# Machine-learning estimates for known or invented materials (not first-principles results)

Task: estimate the ML-r²SCAN result for amorphous SiO2/HfO2 with an oxide layer of 75% Rb and 25% W (remark: a learned potential made the glass; this method failed a lab check; the HfO2 is largely crystalline).
Answer: V_t shift -1.631 V

Task: estimate the ML-r²SCAN result for the a-SiO2/a-HfO2 heterostructure with a ternary oxide interlayer of 50 cation% Ag and 50 cation% Nd (remark: a learned potential made the glass; this method failed a lab check; the HfO2 is largely crystalline).
Answer: V_t shift -0.855 V

Q: What does ML-r²SCAN give for the a-SiO2/a-HfO2 heterostructure with a ternary oxide interlayer of 50 cation% Ge and 50 cation% U (remark: a learned potential made the glass; this method failed a lab check; the HfO2 is largely crystalline)?
A: The V_t shift is -0.202 V.

Q: What does ML-r²SCAN give for amorphous SiO2/HfO2 with an oxide layer of 75% Ta and 25% Pb (remark: a learned potential made the glass; this method failed a lab check; the HfO2 is largely crystalline)?
A: The V_t shift is -0.377 V.